Rough figures, taken from calculations and perturbed at random.

The entry for the (F_i–Ge_Ga) defect complex in GaN records the approximate HSE metastable charge-state transition level (+/0) under the CBM as about 3.0 eV.
Our approximate r²SCAN+rVV10 with HSE06 band edges estimate of the hole barrier from InGaP2 into HfO2 for the tetragonal InGaP2(100) [zincblende (110)]/ferroelectric orthorhombic HfO2(110) interface is about 3.23 eV.
In the approximate HSE description of substitutional As on the N site at the In0.25Ga0.75N/GaN(0001) interface (incorporated dose: 2.85x10^14 at/cm2), the dopant energy at the interface relative to that in bulk GaN is -0.5 eV.
With exchange and correlation described by approximate HSE, the binding energy E_b for C_Si^0 + Sn_Ge^0 -> (C_Si–Sn_Ge)^0 (energy released on pairing) for C on Si's site next to Sn on Ge's site in zinc-blende SiGe (F-43m, an ordered alloy) (remark: C_Si–Sn_Ge(0) can rearrange into a lower defect; C_Si(0) can rearrange into a lower defect; Sn_Ge(0) can rearrange into a lower defect) is about 0.20 eV.
For Mg substituting for Ge or Si at the Si0.75Ge0.25/Si(001) heterointerface (incorporated dose: 1.69x10^14 at/cm2) (remark: the alloy is an ordered stand-in), the energy of segregation from the silicon interior to the interface expected from approximate r²SCAN is -0.25 eV.
The value we adopt for the approximate r²SCAN change in band lineup (In0.25Ga0.75N minus GaN) of substitutional As on the N site at the In0.25Ga0.75N/GaN(0001) interface (incorporated dose: 2.85x10^14 at/cm2) is -0.12 eV.
In the case of the 2D heterostructure MgBr2/MoSi2N4, the electron barrier from MoSi2N4 into MgBr2 from approximate r²SCAN+rVV10 with HSE06 band edges is about 0.77 eV.
According to approximate r²SCAN, the three-dimensional migration energy for Hf migration by the interstitial mechanism in GaAs (F-43m, zinc-blende, charge +1, unpaired electrons: 3) (remark: The search reached its limit of time before it had tried every likely hop, so a lower path is likelier than usual; If the spin changes on the way, to 1 unpaired electrons, the barrier in r2SCAN could be as low as 0.88 eV) equals about 1.29 eV.
In the approximate r²SCAN (VASP, relaxed) description of the S-doped a-Ti0.50(Si,Ge)0.50/Si0.5Ge0.5 contact (sample 1, dopant on Ge site 1 of the film, next to 1 Ti, 3 Ge and 1 Si), the energy of segregation from the bulk is about -1.7 eV.
